Formula  Space group  System  Method  Remark  Result
NiSi(001) [Pnma]/BaGeO₃(001) [P2₁2₁2₁]  -  -  ML-r2SCAN+rVV10 with HSE06 band edges  this method failed a lab check  n-type SBH 0.40 eV
cubic Y₂Ca₃Sb₃O₁₄  Fm3̄m  -  ML-r2SCAN  -  free-carrier plasma frequency 0.83 eV
monoclinic HfTl₂SeS₂  P2₁/m  (001) surface  ML-r2SCAN+rVV10  -  VBM depth below vacuum 4.42 eV
cubic Ag₃Cu₄ZrS₉  P4̄3m  -  ML-r2SCAN+rVV10  -  free-carrier plasma frequency 2.17 eV
Ba0.5Sr0.5TiO3/LaLuO3 on SrTiO3(001)  -  -  an ML model of a dielectric-dependent hybrid + spin-orbit coupling  this method failed a lab check  barrier height for electrons going from Ba₀.₅Sr₀.₅TiO₃ to LaLuO₃ 3.45 eV
SiThF3  P212121  -  ML-HSE06  -  estimated E_gap 1.78 eV
CuI(110) [F4̄3m] grown on WSe₂(0001) [P6₃/mmc], lattice match 2  -  -  ML-r2SCAN+rVV10  this method failed a lab check  work of separation per unit area 0.17 J/m²
crystalline MoZrC2 on amorphous ZrO2  -  -  ML-r2SCAN  a learned potential made the glass  unrelaxed W_sep 1.95 J/m²
trigonal Rb₂CsBr₃  P3̄m1  -  ML-r2SCAN+rVV10  -  bulk modulus B0 14.6 GPa
thoreaulite (Ta₂SnO₆)  -  Tc_Ta, at the chemical potential limit most favorable to the defect  ML-r2SCAN with HSE06 band edges  further charges may be stable  formation energy ΔEf with the Fermi level at the center of the bandgap 0.71 eV
ThO₂(111) with an Au(001) overlayer  -  -  ML-r2SCAN+rVV10  this method failed a lab check  interface separation energy 0.84 J/m²
In₀.₁₈₇₅Al₀.₆₈₇₅Ga₀.₁₂₅N/InAlN (In fraction 0.25) interface (substrate: GaN(0001))  -  -  ML-HSE06 + spin-orbit coupling  this method failed a lab check  barrier height for holes going from In₀.₁₈₇₅Al₀.₆₈₇₅Ga₀.₁₂₅N to In₀.₂₅Al₀.₇₅N -0.10 eV
orthorhombic Fr₃O₄I  Imm2  -  ML-r2SCAN+rVV10  -  effective mass of electrons 1.06 m_e
PbSe(110) [Fm3̄m] grown on La₂Si₂O₇(011) [P2₁/c], lattice match 2  -  -  ML-r2SCAN+rVV10  this method failed a lab check  work of separation per unit area 0.75 J/m²
orthorhombic Pd₂Rh₃V₃  Immm  (013) surface  ML-r2SCAN  -  electron work function 4.46 eV
trigonal Tl₂SiAg₆F₁₇  P3̄  -  ML-r2SCAN  -  free-carrier plasma frequency 0.63 eV